Surrogate-model predictions

4H-SiC (P63mc), B on C's site next to interstitial N | surrogate HSE06 | binding energy (positive if they attract) (Fermi level at mid-gap) 1.24 eV
w-AlN, As-Mg pair (As_N–Mg_Al) | estimated HSE06 | binding energy (positive if they attract) (As_N(+1) + Mg_Al(-1) → As_N–Mg_Al(0)) 0.9 eV
hexagonal La2O3, W-H pair (W_La–H_i) | ML-estimated HSE06 | binding energy (positive if they attract) (W_La(+3) + H_i(+1) → W_La–H_i(+4)) 0.22 eV
bixbyite In2O3 (Ia-3), Ge-Ni pair (Ge_In–Ni_i) | ML-predicted HSE06 | binding energy (positive if they attract) (Ge_In(+1) + Ni_i(+1) → Ge_In–Ni_i(+2)) -0.15 eV
alpha-quartz SiO2 (P3221), Ga-Sb pair (Ga_Si–Sb_Si) | estimated HSE06 | binding energy (positive if they attract) (Fermi level at the valence band's top) 0.21 eV
rutile GeO2, C diffusing interstitially, neutral | ML-estimated HSE06 | migration barrier 1.82 eV
monoclinic HfO2 (P21/c), Nb-Ti pair (Nb_Hf–Ti_Hf) | surrogate HSE06 (remark: shallow levels aren't counted) | transition level above valence band (0/-1) 4 eV
LaAlO3 (R-3c), In migration by the interstitial mechanism, rhombohedral, charge +1 | ML-predicted HSE06 | migration barrier 1.13 eV
rock-salt MgO, oxygen divacancy (v_O–v_O) | estimated HSE06 (remark: shallow levels aren't counted) | transition level below conduction band (+1/0) 2.63 eV
diamond cubic Si (Fd-3m), In on Si's site next to interstitial Cl | ML-predicted HSE06 | binding energy (positive if they attract) (Fermi level at mid-gap) 0.73 eV
wurtzite BeO (P63mc), interstitial Cu next to interstitial Fe | estimated HSE06 (remark: shallow levels aren't counted) | transition level above valence band (+1/0) 7.26 eV
zinc-blende SiGe (F-43m), Ga on Ge's site next to Sn on Si's site, an ordered alloy | ML-HSE06 | binding energy (positive if they attract) (between neutral defects) 0.02 eV
hexagonal BN, Ga-S pair (Ga_B–S_N) | ML-predicted HSE06 | binding energy (positive if they attract) (Fermi level at the valence band's top) 0.28 eV
ZnS (F-43m), Mo migration by the interstitial mechanism, zinc-blende, charge +2 | ML-predicted HSE06 | migration barrier 1.16 eV
CuAu-I ordered In0.5Ga0.5As, Li-vacancy pair (Li_In–v_As), compositionally ordered alloy | ML-estimated HSE06 (remark: shallow levels aren't counted) | transition level above valence band (+1/-1) 0.09 eV
diamond-cubic Ge, Ru diffusing interstitially, neutral | ML-predicted r2SCAN | migration barrier 0.71 eV
monoclinic Ga2O3, vacancy-Cr pair (v_O–Cr_i) | estimated HSE06 | binding energy (positive if they attract) (Fermi level at mid-gap) -0.73 eV
wurtzite ZnO, Ag diffusing interstitially, +2 charge state | surrogate r2SCAN | migration barrier 0.53 eV
diamond (C), Ge-Ni pair (Ge_C–Ni_i) | surrogate HSE06 | binding energy (positive if they attract) (Ge_C(0) + Ni_i(-1) → Ge_C–Ni_i(-1)) 0.63 eV
alpha-Al2O3, Cu-Hf pair (Cu_Al–Hf_Al) | ML-predicted HSE06 | binding energy (positive if they attract) (Cu_Al(-2) + Hf_Al(-1) → Cu_Al–Hf_Al(-3)) 0.09 eV
zinc-blende GaAs, Cl-Fe pair (Cl_i–Fe_i) | surrogate HSE06 (remark: shallow levels aren't counted) | transition level above valence band (+1/0) 0.51 eV
ZrSiO4 (I41/amd), Mn on Zr's site next to Sn on Zr's site | surrogate HSE06 | binding energy (positive if they attract) (Mn_Zr(-2) + Sn_Zr(-2) → Mn_Zr–Sn_Zr(-4)) -0.99 eV
fluorite-type CoSi2, diffusion of the C_Co-v_Co complex | ML-r2SCAN | migration barrier 2.73 eV
wurtzite GaN (P63mc), O-W pair (O_N–W_Ga) | ML-predicted HSE06 | binding energy (positive if they attract) (O_N(+1) + W_Ga(+1) → O_N–W_Ga(+2)) -0.44 eV